Surrogate-model predictions

With ML-estimated r2SCAN+rVV10, we obtain for Pm-3m NbIr3(100) grown on P6_3mc BeO(10-10) (remark: this method failed a lab check: work of separation) a work of separation of 1.57 J/m2.
With ML-estimated r2SCAN+rVV10, we obtain for P6_3/mmc Tc(10-10) grown on I4/mmm MoSi2(101) a work of separation of 4.95 J/m2.
With ML-estimated r2SCAN+rVV10, we obtain for Pm-3m RbGeI3(110) on I4/mmm Bi2O2Se(103) a work of separation of 0.24 J/m2.
Calculations on Fm-3m Cu(100) grown on P-3m1 Ni2In3(0001) with ML-estimated r2SCAN+rVV10 yield a work of separation of 2.32 J/m2.
Calculations on R-3m NaN3(01-12) grown on Fm-3m SrO(100) with ML-estimated r2SCAN+rVV10 yield a work of separation of 0.47 J/m2.
With ML-estimated r2SCAN+rVV10, we obtain for P63/mmc Mg(0001) on Fm-3m BaO(100) (remark: this method failed a lab check: work of separation) a work of separation of 0.63 J/m2.
With ML-estimated r2SCAN+rVV10, we obtain for Fm-3m RbF(100) on P-4m2 Si3Ge(210) [diamond structure (310)] a work of separation of 0.6 J/m2.
With ML-estimated r2SCAN+rVV10, we obtain for I4/mmm VNi3(001) grown on Pm-3m TmAu(111) a work of separation of 3.34 J/m2.
Calculations on P63/mmc Cr2AlC(0001) on P-3m1 HfSe2(0001) with ML-estimated r2SCAN+rVV10 (remark: this method failed a lab check: work of separation) yield a work of separation of 1.56 J/m2.
Calculations on I-4 ZnIn2Se4(100) grown on P-42m AgIn5Se8(001) with ML-estimated r2SCAN+rVV10 yield a work of separation of 0.34 J/m2.
Calculations on R-3 MgPSe3(0001) on I-42m Cu2CdGeTe4(103) with ML-estimated r2SCAN+rVV10 yield a work of separation of 0.19 J/m2.
With ML-estimated r2SCAN+rVV10, we obtain for Cmcm CrB(010) grown on P-31c Ti3O(10-10) a work of separation of 4.21 J/m2.